ML estimates for possibly hypothetical materials.

Calculations on monoclinic CuPdSe₄ (P2/c) with ML-r²SCAN+rVV10 yield a vibrational free energy F_vib at T = 1000 K of -432 meV/atom. Calculations on orthorhombic Rb₃AlRhO₄ (Cmcm) with ML-r²SCAN yield a vibrational free energy F_vib at T = 1000 K of -331 meV/atom. Calculations on orthorhombic YCuMnTe₃ (Cmcm) with ML-r²SCAN+rVV10 yield a vibrational free energy F_vib at T = 1000 K of -495 meV/atom. Calculations on tetragonal CeOF (P4/nmm) with ML-r²SCAN yield a vibrational free energy F_vib at T = 1000 K of -298 meV/atom. With ML-r²SCAN+rVV10, we obtain for triclinic BaSr₂Sc₂UP₆ (P1) a vibrational free energy F_vib at T = 1000 K of -369 meV/atom. Calculations on Ga3TlGeS7 (P63) with ML-r²SCAN yield a vibrational free energy F_vib at T = 1000 K of -377 meV/atom. Calculations on orthorhombic GeAsSe (Pnna) with ML-r²SCAN+rVV10 yield a vibrational free energy F_vib at T = 1000 K of -416 meV/atom. Calculations on orthorhombic Ni₂LaF₆ (Immm) with ML-r²SCAN yield a vibrational free energy F_vib at T = 1000 K of -311 meV/atom. With ML-r²SCAN, we obtain for rhombohedral Sr₂LaBiTe₆ (R3̄) a vibrational free energy F_vib at T = 1000 K of -571 meV/atom. With ML-r²SCAN, we obtain for rhombohedral Mn₃TiSe₆ (R3) a vibrational free energy F_vib at T = 1000 K of -437 meV/atom. With ML-r²SCAN, we obtain for tetragonal Sr₂LaScO₆ (P4̄2₁c) a vibrational free energy F_vib at T = 1000 K of -295 meV/atom. Calculations on triclinic TaS₂I₂ (P1̄) with ML-r²SCAN+rVV10 yield a vibrational free energy F_vib at T = 1000 K of -416 meV/atom. With ML-r²SCAN+U, we obtain for CaNi4O8 (R-3m) a vibrational free energy F_vib at T = 1000 K of -151 meV/atom. Calculations on BaNdZnSbO6 (P-1) with ML-r²SCAN yield a vibrational free energy F_vib at T = 1000 K of -264 meV/atom. With ML-r²SCAN+U, we obtain for triclinic La₄O₃(PO₄)₂ (P1̄) a vibrational free energy F_vib at T = 1000 K of -215 meV/atom. Calculations on rhombohedral MgSi(BO₃)₂ (R3̄) with ML-r²SCAN yield a vibrational free energy F_vib at T = 1000 K of -61 meV/atom. Calculations on monoclinic AgAuS₃ (C2/m) with ML-r²SCAN yield a vibrational free energy F_vib at T = 1000 K of -426 meV/atom. With ML-r²SCAN+U, we obtain for rhombohedral OsCrO₂ (R3̄m) a vibrational free energy F_vib at T = 1000 K of -217 meV/atom. Calculations on V6SiSb (Pm-3) with ML-r²SCAN+rVV10 yield a vibrational free energy F_vib at T = 1000 K of -305 meV/atom. With ML-r²SCAN+U, we obtain for trigonal K₂FeScO₄ (P3̄m1) a vibrational free energy F_vib at T = 1000 K of -245 meV/atom. Calculations on Sr2YGaS5 (Cmc21) with ML-r²SCAN yield a vibrational free energy F_vib at T = 1000 K of -373 meV/atom. With ML-r²SCAN, we obtain for tetragonal Li₂CdSiSe₃S (P4/mmm) a vibrational free energy F_vib at T = 1000 K of -368 meV/atom. With ML-r²SCAN, we obtain for tetragonal Ca₃CoON₂ (P4/mmm) a vibrational free energy F_vib at T = 1000 K of -254 meV/atom. With ML-r²SCAN, we obtain for monoclinic NaPbTaO₅ (C2/c) a vibrational free energy F_vib at T = 1000 K of -270 meV/atom. Calculations on Ho(TeO3)I (Pnma) with ML-r²SCAN yield a vibrational free energy F_vib at T = 1000 K of -342 meV/atom. Calculations on tetragonal Cs₃CdBr₅ (I4/mcm) with ML-r²SCAN+U+rVV10 yield a vibrational free energy F_vib at T = 1000 K of -626 meV/atom. Calculations on trigonal Cs₂LaCeS₄ (P3̄m1) with ML-r²SCAN+rVV10 yield a vibrational free energy F_vib at T = 1000 K of -456 meV/atom. With ML-r²SCAN, we obtain for monoclinic SrMnGe₃B₄O₁₄ (P2₁/c) a vibrational free energy F_vib at T = 1000 K of -131 meV/atom. Calculations on rhombohedral K₃B₆O₁₀Cl (R3m) with ML-r²SCAN yield a vibrational free energy F_vib at T = 1000 K of -127 meV/atom. With ML-r²SCAN, we obtain for Ba4BiTe4As7O32 (C2/c) a vibrational free energy F_vib at T = 1000 K of -246 meV/atom. Calculations on tetragonal CoBiWO₆ (P4₂nm) with ML-r²SCAN+U yield a vibrational free energy F_vib at T = 1000 K of -239 meV/atom. With ML-r²SCAN, we obtain for triclinic As₃AlO₆ (P1̄) a vibrational free energy F_vib at T = 1000 K of -212 meV/atom.